* Ag₃NiTiZn₅ in P6̄m2, #187: ML-DFT-r2SCAN interband contribution to ε2 at 3 eV 13.3
* CaMgNi(PO4)2 in P-1: ML-r2SCAN+U shifted to the HSE06 gap Abbe number 65